# A fitted model's guesses for possibly hypothetical materials

* rhombohedral Ga2O7P2Ra (R32): ML-r2SCAN meta-GGA (remark: without LO-TO splitting) maximum zone-center phonon frequency (no LO-TO splitting) 1117 cm^-1
* tetragonal B2HgS4 (I-4): ML-r2SCAN meta-GGA (remark: without LO-TO splitting) maximum zone-center phonon frequency (no LO-TO splitting) 682 cm^-1
* monoclinic Ba2F8Tc (C2/m): ML-r2SCAN+U (remark: without LO-TO splitting) maximum zone-center phonon frequency (no LO-TO splitting) 601 cm^-1
* orthorhombic Al2MoO6 (Cmc21): ML-r2SCAN+U (remark: without LO-TO splitting) maximum zone-center phonon frequency (no LO-TO splitting) 990 cm^-1
* orthorhombic CdCl4Tl2 (Pbam): ML-r2SCAN+rVV10 (remark: without LO-TO splitting) maximum zone-center phonon frequency (no LO-TO splitting) 236 cm^-1
* tetragonal Ba3Bi2Co7Lu3O6Te15 (P4mm): ML-r2SCAN+U (remark: without LO-TO splitting) maximum zone-center phonon frequency (no LO-TO splitting) 557 cm^-1
* tetragonal BO6TaTi (P-421m): ML-r2SCAN meta-GGA (remark: without LO-TO splitting) maximum zone-center phonon frequency (no LO-TO splitting) 1009 cm^-1
* monoclinic F7HfLa (P21): ML-r2SCAN0 (remark: without LO-TO splitting) maximum zone-center phonon frequency (no LO-TO splitting) 644 cm^-1
* triclinic Ag4Hg3Se9Si2 (P1): ML-r2SCAN meta-GGA (remark: without LO-TO splitting) maximum zone-center phonon frequency (no LO-TO splitting) 434 cm^-1
* rhombohedral K2O8Se2Sn (R-3m): ML-r2SCAN meta-GGA (remark: without LO-TO splitting) maximum zone-center phonon frequency (no LO-TO splitting) 888 cm^-1
* tetragonal barium metaantimonate (P42/mnm): ML-r2SCAN+U (remark: without LO-TO splitting) maximum zone-center phonon frequency (no LO-TO splitting) 778 cm^-1
* rhombohedral CdHgSTe (R3m): ML-HSEsol (remark: without LO-TO splitting) maximum zone-center phonon frequency (no LO-TO splitting) 251 cm^-1
* trigonal MgO3Zn2 (P-3m1): ML-r2SCAN+U (remark: without LO-TO splitting) maximum zone-center phonon frequency (no LO-TO splitting) 570 cm^-1
* cubic barium monoselenide (Fm-3m): ML-HSE06 hybrid DFT (remark: without LO-TO splitting) maximum zone-center phonon frequency (no LO-TO splitting) 113 cm^-1
* trigonal AsBaO6Ta (P312): ML-r2SCAN meta-GGA (remark: without LO-TO splitting) maximum zone-center phonon frequency (no LO-TO splitting) 739 cm^-1
* triclinic Ag2InLaO8Si2 (P-1): ML-r2SCAN meta-GGA (remark: without LO-TO splitting) maximum zone-center phonon frequency (no LO-TO splitting) 991 cm^-1
* orthorhombic B2Ge2MgO8 (Pnma): ML-r2SCAN meta-GGA (remark: without LO-TO splitting) maximum zone-center phonon frequency (no LO-TO splitting) 1182 cm^-1
* tetragonal Ag6NbS8V (P-4m2): ML-r2SCAN+rVV10 (remark: without LO-TO splitting) maximum zone-center phonon frequency (no LO-TO splitting) 421 cm^-1
* rhombohedral O6TeW (R-3): ML-HSE06 hybrid DFT (remark: without LO-TO splitting) maximum zone-center phonon frequency (no LO-TO splitting) 993 cm^-1
* tetragonal Np4O28P7V (P4cc): ML-r2SCAN meta-GGA (remark: without LO-TO splitting) maximum zone-center phonon frequency (no LO-TO splitting) 1239 cm^-1
* orthorhombic HfSb2Te4 (Immm): ML-r2SCAN+rVV10 (remark: without LO-TO splitting) maximum zone-center phonon frequency (no LO-TO splitting) 177 cm^-1
* Ba3Y4O9 (P-1): ML-r2SCAN+U (remark: without LO-TO splitting) maximum zone-center phonon frequency (no LO-TO splitting) 633 cm^-1
* Pr2Si2O7 (C2/m): ML-r2SCAN meta-GGA (remark: without LO-TO splitting) maximum zone-center phonon frequency (no LO-TO splitting) 1054 cm^-1
* rhombohedral Bi6PdSe10 (R-3m): ML-r2SCAN+rVV10 (remark: without LO-TO splitting) maximum zone-center phonon frequency (no LO-TO splitting) 188 cm^-1